Surrogate-model predictions

ML-estimated HSE06 hybrid DFT run on corundum (aluminium oxide), P_{O}-Al_{O} (remark: shallow levels aren't counted) finished: E(2+/0) - E_VBM = 4.2 eV
estimated HSE06 hybrid DFT run on 4H-carborundum, Nᵢ-B_{Si} (remark: shallow levels aren't counted) finished: E_CBM - E(0/1−) = 1.08 eV
ML-r2SCAN meta-GGA run on SiO₂ (silicon dioxide) (P3₂21), interstitial C (Cᵢ) diffusion, α-quartz, charge state -2 finished: migration barrier = 2.06 eV
surrogate HSE06 hybrid DFT run on cubic yttrium(III) oxide, In_{Y}-B_{Y} finished: binding energy ((B_{Y}-In_{Y})⁰ from B_{Y}⁰ + In_{Y}⁰, positive means attraction) = 0.34 eV
ML-estimated HSE06 hybrid DFT run on rutile stannic oxide (P4₂/mnm), vanadium interstitial defect next to Ag on the Sn site (remark: shallow levels aren't counted) finished: E_CBM - E(0/1−) = 0.25 eV
estimated HSE06 hybrid DFT run on HfZrO4 (Pc), Ba on Zr's site next to a vacancy of Zr, an ordered alloy finished: binding energy (Fermi level in the middle of the gap, positive means attraction) = -0.34 eV
ML-estimated HSE06 hybrid DFT run on rhombohedral LaAlO3 (R-3c), C on O's site next to P on La's site (remark: shallow levels aren't counted) finished: E(0/2−) - E_VBM = 3.63 eV
surrogate r2SCAN meta-GGA run on YF₃ (yttrium trifluoride) (Pnma), interstitial Co (Coᵢ) diffusion, orthorhombic, charge state +2 finished: migration barrier = 1.73 eV
surrogate HSE06 hybrid DFT run on beta-Ga2O3 (C2/m), C on O's site next to interstitial O finished: binding energy ((C_{O}-Oᵢ)²⁻ from C_{O}⁰ + Oᵢ²⁻, positive means attraction) = 1.03 eV
estimated HSE06 hybrid DFT run on GaAs (gallium(III) arsenide), Niᵢ-Ga_{As} finished: binding energy (Fermi level at the conduction band minimum, positive means attraction) = 0.47 eV
ML-estimated HSE06 hybrid DFT run on C (carbon) (Fd3̄m), Clᵢ-Sn_{C} (remark: shallow levels aren't counted) finished: E(0/1−) - E_VBM = 4.11 eV
estimated HSE06 hybrid DFT run on HfO2 (Pca21), P on O's site next to Zr on Hf's site finished: binding energy ((P_{O}-Zr_{Hf})¹⁺ from P_{O}¹⁺ + Zr_{Hf}⁰, positive means attraction) = 0.07 eV